| Compound | Symmetry | Case | Method | Remark | Result |
|---|---|---|---|---|---|
| a-Cu$_{26}$S$_{39}$Se$_{35}$ | - | - | ML-r2SCAN with HSE06's shift | a learned potential made the glass; this method failed a lab check | estimated E$_g$ (Tauc) 1.4 eV |
| Cmcm Gd3NbO7(010) on F-43m ZnSe(110) | - | - | ML-r2SCAN+rVV10 with HSE06 band edges | 4f levels left out | VBM of Gd$_3$NbO$_7$ relative to ZnSe -1.0 eV |
| film of hexagonal Ru(0001) on tetragonal Ba$_2$OTe(001) | - | - | ML-r2SCAN+rVV10 with HSE06 band edges | this method failed a lab check | electron Schottky barrier 0.1 eV |
| AgSc$_2$O$_2$(PO$_4$) | #33 | - | ML-r2SCAN+rVV10 | - | estimated band-gap energy 3.2 eV |
| Cd2ICl3 | Pm | - | ML-r2SCAN+rVV10 | - | CBM effective mass 0.4 m₀ |
| HfCo$_4$Al$_3$ | #123 | - | ML-r2SCAN meta-GGA | without LO-TO splitting | ω$_{max}$(Γ) 376 cm-1 |
| Al$_4$Sb$_3$N | #215 | - | ML-r2SCAN meta-GGA | - | formation energy -0.2 eV per atom |
| BiGaO3/SrSnO3 on AgTa0.75Nb0.25O3(001) | - | - | an ML model of a dielectric-dependent hybrid with spin–orbit coupling | this method failed a lab check | VBM of BiGaO$_3$ relative to SrSnO$_3$ 1.6 eV |
| Co(0001) on Ga-ended Ti2GaC(0001) (211 MAX structure) | - | - | ML-r2SCAN+rVV10 | this method failed a lab check | work of separation W$_{sep}$ 3.7 J m⁻² |
| Cu$_5$Al$_5$SiO$_{12}$ | #6 | (1 1 -1) face, from the bulk band edges | ML-r2SCAN+U | - | E$_{vac}$ − E$_{VBM}$ 5.1 eV |
| RbNa$_2$Ag$_3$P$_2$ | #166 | - | ML-r2SCAN+rVV10 | - | CBM effective mass 0.23 m₀ |
| La$_2$RhAl$_7$ | #115 | - | ML-r2SCAN meta-GGA | - | formation energy -0.6 eV per atom |
| β-Ca | - | dilute Al impurity | ML-r2SCAN meta-GGA | - | enthalpy of solution from the pure element 0.0 eV |
| K$_3$Dy$_3$OSe$_4$S | #14 | (1 0 1) face | ML-r2SCAN meta-GGA | 4f levels left out | E$_{vac}$ − E$_{VBM}$ 4.5 eV |
| K2Pd3Se4 | Fmmm | - | ML-r2SCAN+rVV10 | without LO-TO splitting | ω$_{max}$(Γ) 254 cm-1 |
| MgSnGe | #63 | - | ML-r2SCAN meta-GGA | - | estimated band-gap energy 0.0 eV |
| LiAlO$_2$ | #1 | - | ML-HSE06 hybrid DFT | - | ε$_∞$ 2.5 |
| a-S$_{78}$Se$_{11}$Si$_{11}$ | - | - | ML-r2SCAN+rVV10 | a learned potential made the glass | mass per unit volume 2.2 g/cm3 |
| Cu | - | dilute Au impurity | ML-r2SCAN meta-GGA | - | enthalpy of solution from the pure element 0.1 eV |
| NaScSe$_2$ | #164 | - | ML-r2SCAN meta-GGA | - | rigidity modulus 32 GPa |
| PaO(BO$_3$) | #51 | (2 1 1) face | ML-r2SCAN+rVV10 | - | surface energy σ 0.9 J m⁻² |
| Ca2BiFeSe5 | Pnma | Ca and Bi on each other's sites, charge: 0 | ML-r2SCAN+rVV10 | - | total energy change on exchanging the positions of two nearby atoms 0.6 eV |
| amorphous W60Si40 oxide | - | - | ML-r2SCAN meta-GGA | a learned potential made the glass | dielectric constant κ (static) 7.3 |
| Ba$_7$V$_4$O$_{17}$ | #166 | barium-on-oxygen antisite | ML-r2SCAN with HSE06 band edges | further charges may be stable | ε(+/0) − E$_v$ 4.0 eV |